ML-r²SCAN+rVV10 gives the PbF2 (110)/Pt (001) interface (remark: this method failed a lab check) a work of separation of 0.74 J/m². ML-r²SCAN with HSE06 band edges predicts that a silver-on-copper antisite in AgCuPr2S4 in I-42m, tetragonal (growth conditions giving the lowest defect formation energy) (remark: further charges may be stable) has a formation energy with Fermi level in mid gap of 0.12 eV. ML-r²SCAN+rVV10 predicts that a (0001)-oriented La2O8PbSe2 surface in R-3m, rhombohedral (from the bulk band edges) has an ionization energy of 5.41 eV. ML-r²SCAN with hybrid band edges predicts that amorphous Ga1O1.09N0.27 on monolayer WS2 (remark: a learned potential made the glass; this method failed a lab check) has an electron barrier of -0.26 eV.